Machine-learning estimates, not calculations

According to estimated r²SCAN+rVV10, a film of orthorhombic Zr₂Se (010) on trigonal CaO₂H₂ (0001) (remark: this method failed a lab check: work of separation) has a work of separation (WoS) of 0.85 J/m^2.